ML-HSEsol predicts that Mo2V2O11 (P-1, #2) (remark: without LO-TO splitting) has a highest zone-center phonon frequency of 1089 cm-1.

ML-r²SCAN gives Al2GeO (Pna21, #33) (remark: without LO-TO splitting) a highest zone-center phonon frequency of 585 cm-1.

ML-r²SCAN+rVV10 gives PoI (C2/m, #12) (remark: without LO-TO splitting) a highest zone-center phonon frequency of 139 cm-1.

ML-r²SCAN gives Pd3VS (Cc, #9) (remark: without LO-TO splitting) a highest zone-center phonon frequency of 350 cm-1.

ML-r²SCAN gives Te2Al3 (P-3m1) (remark: without LO-TO splitting) a highest zone-center phonon frequency of 406 cm-1.

ML-r²SCAN predicts that ordered Zr2.5Ti2.5C2N3 (Imma, #74) (remark: without LO-TO splitting) has a highest zone-center phonon frequency of 686 cm-1.

ML-PBEsol+U gives NaPd3K2Te6 (Fmmm, #69) (remark: without LO-TO splitting) a highest zone-center phonon frequency of 207 cm-1.

ML-r²SCAN gives ordered Ba1.5Sr0.5NdTaO6 (P21/m, #11) (remark: without LO-TO splitting) a highest zone-center phonon frequency of 810 cm-1.

ML-r²SCAN+U predicts that iron(II,III) oxide (Fe3O4) (Pbcm, #57) (remark: without LO-TO splitting) has a highest zone-center phonon frequency of 647 cm-1.

ML-r²SCAN+U gives ordered DyMo0.6W0.4O3 (Pnma, #62) (remark: without LO-TO splitting) a highest zone-center phonon frequency of 741 cm-1.

ML-r²SCAN predicts that YRuIn4 (Pmma) (remark: without LO-TO splitting) has a highest zone-center phonon frequency of 234 cm-1.

ML-r²SCAN gives α-calcium silicon nitride (remark: without LO-TO splitting) a highest zone-center phonon frequency of 1036 cm-1.

ML-r²SCAN+rVV10 gives Mn4Fe4NiPd3O12 (C2/m) (remark: without LO-TO splitting) a highest zone-center phonon frequency of 618 cm-1.

ML-r²SCAN+rVV10 gives NdKSe2 (R-3m, #166) (remark: without LO-TO splitting) a highest zone-center phonon frequency of 178 cm-1.

ML-r²SCANh gives YTmO3 (C2, #5) (remark: without LO-TO splitting) a highest zone-center phonon frequency of 601 cm-1.

ML-r²SCAN predicts that ordered Hg0.5Zn0.5S (Pmc21, #26) (remark: without LO-TO splitting) has a highest zone-center phonon frequency of 321 cm-1.

ML-r²SCAN gives CdNa4O3 (P-1, #2) (remark: without LO-TO splitting) a highest zone-center phonon frequency of 498 cm-1.

ML-r²SCAN predicts that Ta2Ca4O9 (P-3c1, #165) (remark: without LO-TO splitting) has a highest zone-center phonon frequency of 775 cm-1.

ML-r²SCAN+rVV10 gives HfBi (P-3m1, #164) (remark: without LO-TO splitting) a highest zone-center phonon frequency of 160 cm-1.

ML-r²SCAN gives Sn5Ti6 (Ibam, #72) (remark: without LO-TO splitting) a highest zone-center phonon frequency of 301 cm-1.

ML-r²SCAN+U predicts that CaZnMg6O8 (P4/mmm, #123) (remark: without LO-TO splitting) has a highest zone-center phonon frequency of 634 cm-1.

ML-r²SCAN gives thorium germanate (ThGeO4) (P21/c, #14) (remark: without LO-TO splitting) a highest zone-center phonon frequency of 843 cm-1.

ML-r²SCAN+U gives V2MnRb4KF12 (R-3m, #166) (remark: without LO-TO splitting) a highest zone-center phonon frequency of 537 cm-1.

ML-r²SCAN gives ordered Mg0.5Zn0.5S (P-4m2, #115) (remark: without LO-TO splitting) a highest zone-center phonon frequency of 356 cm-1.